{"compound": "Bi2K24O15Pa2Ta2(114) surface", "space_group": "P4/mmm, #123", "method": "ML-r2SCAN+rVV10", "specific surface energy [J m-2]": 0.28}
{"compound": "Au3Cu deposited on InGaAs2(001)", "method": "ML-r2SCAN meta-GGA", "interfacial energy per unit area (γ_int) [J m-2]": 0.57}